Machine-learning estimates, not calculations

Crystal; Functional; Work of interfacial separation [J/m²]
Pnma Co2Si(100)/Cmce Ga(001) stack; ML-predicted r2SCAN+rVV10; 3.48
I4/mcm Zr2Ni(110)/P-3m1 TiSe2(0001) stack; ML-predicted r2SCAN+rVV10; 2.44